# ML estimates for possibly hypothetical materials

cubic BaZrO3 (100) deposited on tetragonal Ba4Sb2O (001)
functional: ML-r²SCAN+rVV10
remark: this method failed a lab check
work of separation: 1.13 J/m²

GaAs1−xPx (x = 0.0625)–AlxGa1−xP (x = 0.25) heterointerface, coherently strained to (001)-oriented GaP
functional: ML-HSE06+SOC
remark: this method failed a lab check
hole barrier from the first layer into the second: 0.84 eV

LaPd6Si6 in Ibam
functional: ML-r²SCAN
shear modulus: 56 GPa

Zr7Nb8CrC16 in P-1, No. 2
functional: ML-GGA-PBEsol
shear modulus: 194 GPa

amorphous Se-As-Ge (27 at.% As and 18 at.% Ge, balance Se)
functional: ML-r²SCAN+D3
remark: a learned potential made the glass
formation energy: -0.08 eV/atom

CuNi3Sn4N8 in P-4
functional: ML-evGW0
estimated band gap: 0.43 eV

Ba2Mn2SnO8 in C2/m, (110) surface, from the bulk band edges
functional: ML-r²SCAN+U
ionization energy: 4.72 eV

amorphous Mg21.1Ta14.5Al3.5O57.2N3.7
functional: ML-r²SCAN
remark: a learned potential made the glass
estimated gap with tail states: 3.57 eV

Hf2LaN2 in C2/m, No. 12
functional: ML-r²SCAN
bulk modulus: 152 GPa

CsHfF5 in Cmce, No. 64
functional: ML-r²SCAN
hole mass: 13.9 m_e

amorphous Co-Zr-Ir-Fe (33 at.% Zr, 18 at.% Ir and 16 at.% Fe, balance Co)
functional: ML-r²SCAN
remark: a learned potential made the glass
formation energy: -0.24 eV/atom

amorphous Se-Sb-Ge (25 at.% Sb and 14 at.% Ge, balance Se)
functional: ML-r²SCAN+rVV10
remark: a learned potential made the glass
formation energy: -0.19 eV/atom

PaMoO5 in C2/c, No. 15, (20-1)-oriented surface
functional: ML-RPBE
adsorption energy of CO by RPBE: -0.26 eV

cubic RbCl (100)/orthorhombic Sb2S3 (100) junction
functional: ML-r²SCAN+rVV10 with HSE06 band edges
valence offset (film less substrate): -1.67 eV

Hf12Sc3NbGa48 in P63/mmc, No. 194, neutral Ga vacancy defect (Vac_{Ga}), μ_Ga at the Ga-rich limit
functional: ML-r²SCAN
defect formation energy: 0.11 eV

CaMn2O4 in P21/m, No. 11
functional: ML-r²SCAN+U
hole mass: 3.15 m_e